About these data: all values are estimated by a machine-learned model of the named method and are neither calculated nor measured. Some random noise has been added.

If you need the dopant segregation energy (positive if the dopant prefers the semiconductor interior to every interface site) for one Ru atom in an interstitial position placed at the MnSi-on-SiGe(001) interface (remark: an idealized interface), ML-predicted r2SCAN gives -1.9 eV.
Estimated total binding energy for a vacancy with two Sb and two Zn on neighbouring lattice sites in silicon (remark: all defects neutral) (ML-predicted HSE06): about 7.0 eV.
Note on Ni(001) on polar orthorhombic hafnia-type ZrO2(100) with B at an areal density of 7.8 nm^-2 where the two meet (remark: not checked against measurements): work of adhesion (energy per area to part the interface into relaxed surfaces, leaving the impurity where the energy is lower) with ML-predicted r2SCAN is about 1.39 J/m2.
When C occupying one N site and Au substituting for Ga in adjacent positions in the GaN lattice is treated with ML-predicted HSE06, the binding energy (drop in energy from two distant neutral defects to one neutral pair) is 1.4 eV.
Note on bixbyite Sc2O3 with Ag at an interstitial site sitting right next to Si occupying one Sc site: neutral binding energy (referenced to the two isolated neutral defects, positive if pairing is favoured) with ML-predicted HSE06 is 0.62 eV.
Question: For a single MgC3V defect in Ge, what is the overall cluster binding energy (all species neutral, positive when more stable than the fully separated parts) in ML-predicted HSE06? Answer: about 2.6 eV.
In this work, the relaxed work of adhesion for Mo(110) on B-type pentoxide-type Nb2O5(111) with a sheet density of 5.0e14 O atoms per cm² where the two meet (remark: not checked against measurements) at the ML-predicted r2SCAN level is about 0.69 J/m2.
In this work, the work of separation for the Cu3Au(111)/IrO2(101) (rutile structure) interface after the addition of 2/3 ML of Al (remark: this method has passed no lab check, and failed one on pairs that react) at the ML-predicted r2SCAN+rVV10 level is 3.0 J/m².
